# Predictions of a model fitted to DFT for possibly hypothetical materials (not first-principles results)

When Mg4Ir7Ge6 in Im-3m is calculated with ML-r2SCAN meta-GGA, the real part of the relative permittivity at 633 nm is 11.9.
When Ni₂BaReO₆ in Fm3̄m is calculated with ML-r2SCAN meta-GGA, the VLT (10 nm film) is 86.6 %.
We ran ML-r2SCAN meta-GGA on BaMg2Ga6 in Immm and found that its energy width ΔE of the hyperbolic window is 0.000 eV.
We ran ML-r2SCAN meta-GGA on MnAlSSe in I212121 and found that its hole polaron stabilization energy is 52 meV.